KBi$_{2}$F$_{8}$ (potassium bismuth fluoride) [C2/m] by ML-r2SCAN meta-GGA → SOC-corrected formation energy -2.45 eV atom⁻¹